Cs6Ba2SrTe6 (space group R-3) | ML-r2SCAN+rVV10 | shear elastic modulus: 8 GPa
Al<sub>4</sub>BeS<sub>8</sub>(331) surface (space group F-43m) | ML-r2SCAN | specific surface energy: 0.2 J m-2
Zr2TcSc (space group Fm-3m) | ML-r2SCAN | predicted band-gap energy: 0.0 eV
Sr2Ag3Si (space group Imm2) | ML-r2SCAN | predicted band-gap energy: 0.0 eV
Tl(10-10)–ML GaS interface | ML-r2SCAN+rVV10 | W<sub>ad</sub> (unrelaxed): 0.3 J m-2
C<sub>4</sub>H<sub>16</sub>I<sub>4</sub>N<sub>2</sub>O<sub>2</sub>Pb (space group P2<sub>1</sub>/c) | ML-r2SCAN+rVV10 | valence-band hole effective mass: 0.4 mₑ
amorphous B35H24Si34N7 at 2.484 g/cm³ | ML-r2SCAN (remark: a learned potential made the glass) | low-frequency dielectric constant: 17
Rh<sub>3</sub>RuLa<sub>3</sub>Ca<sub>9</sub>Sr<sub>4</sub>(001) surface (space group C2/m) | ML-r2SCAN | specific surface energy: 0.4 J m-2
In<sub>0.625</sub>Ga<sub>0.375</sub>As/In<sub>0.0625</sub>Ga<sub>0.9375</sub>As heterojunction grown on Si<sub>0.34375</sub>Ge<sub>0.65625</sub>(001) | ML-HSE06 + spin-orbit coupling (remark: this method failed a lab check) | ΔE<sub>v</sub> (In<sub>0.625</sub>Ga<sub>0.375</sub>As relative to In<sub>0.0625</sub>Ga<sub>0.9375</sub>As): 0.2 eV
BaPdMo (space group P213), neutral Pd vacancy, Pd-rich | ML-r2SCAN | formation energy: 2.0 eV
amorphous Si0.9Sc0.1O1.95 on InAlAs2 | ML-r2SCAN with hybrid band edges (remark: a learned potential made the glass; this method failed a lab check) | ΔE<sub>c</sub> (Si<sub>0.9</sub>Sc<sub>0.1</sub>O<sub>1.95</sub> relative to InAlAs<sub>2</sub>): 3.4 eV
ZrTl<sub>2</sub>Se<sub>3</sub> (space group Cmcm) | ML-r2SCAN+rVV10 | valence-band hole effective mass: 0.4 mₑ
BaCl<sub>2</sub>(100) (Pnma)/SrSe(100) (Fm-3m) interface | ML-r2SCAN+rVV10 (remark: this method failed a lab check) | work of separation (WoS): 0.5 J m-2
Pb(110)–ML GaS interface | ML-r2SCAN+rVV10 with HSE06 band edges (remark: this method failed a lab check) | electron injection barrier: 0.4 eV
Hf<sub>0.83</sub>Y<sub>0.17</sub>O<sub>1.915</sub> glass | ML-r2SCAN+rVV10 (remark: a learned potential made the glass) | ρ: 8.8 g cm⁻³
HfMgNa<sub>2</sub>Se<sub>4</sub> (space group P2/m) | ML-HSE06 | predicted band-gap energy: 1.6 eV
Ni<sub>4</sub>Co<sub>4</sub>ScMg<sub>3</sub> (space group R3m) | ML-r2SCAN | predicted band-gap energy: 0.0 eV
amorphous Zr0.8Ta0.2O2.1 on Ge | ML-r2SCAN with hybrid band edges (remark: a learned potential made the glass; this method failed a lab check) | ΔE<sub>c</sub> (Zr<sub>0.8</sub>Ta<sub>0.2</sub>O<sub>2.1</sub> relative to Ge): 2.0 eV
RuMn<sub>3</sub>N (space group Pmmm) | ML-r2SCAN | average linear thermal expansion coefficient at 300 K: 10 ppm/°C
MoO<sub>2</sub>(100) (P4<sub>2</sub>/mnm)/LaCuOS(102) (P4/nmm) interface | ML-r2SCAN+rVV10 with HSE06 band edges (remark: this method failed a lab check) | electron injection barrier: 2.4 eV
Tl9GaTi3O12 (space group C2/c), interstitial O, in the growth that favours it most | ML-r2SCAN with HSE06 band edges (remark: further charges may be stable) | formation energy for E<sub>F</sub> in the middle of the band gap: 1.0 eV
Sc2TiIr5B2 (space group P4/mbm), (201) surface | ML-PBEsol | specific surface energy: 2.5 J m-2
Mn2FeMoO6 (space group Pna21), Mo and Fe on each other's sites, charge: 0 | ML-r2SCAN+U | formation energy of a pair of neighbouring anti-site defects: 0.6 eV
Ge<sub>0.7</sub>Hf<sub>0.3</sub>O<sub>2</sub> glass | ML-r2SCAN+rVV10 (remark: a learned potential made the glass) | ρ: 5.4 g cm⁻³
SrFe2P4 (space group I4/mmm) | ML-r2SCAN | bulk resistivity at room temperature: 45 uOhm cm
As<sub>40</sub>S<sub>42</sub>Si<sub>18</sub> glass | an ML model of a learned potential | ρ: 2.7 g cm⁻³
SnAs<sub>2</sub>S<sub>6</sub>(0001) surface (space group R3) | ML-r2SCAN | IP: 6.5 eV
CrCaP<sub>2</sub>O<sub>7</sub>(13-3) surface (space group Cc) | ML-r2SCAN+U | specific surface energy: 0.8 J m-2
TaNiPt2 (space group Cmcm) | ML-r2SCAN | unscreened plasma frequency: 3.3 eV
SrZnGe2 (space group P21/m) | ML-r2SCAN (remark: without LO-TO splitting) | highest optical phonon frequency at Γ: 246 1/cm
AuPb<sub>2</sub> contact on Ge(110) | ML-r2SCAN | interfacial energy σ: 0.6 J m-2
C12H14AgN7O3(31-1) slab (space group C2/c) | ML-r2SCAN+rVV10 | IP: 5.2 eV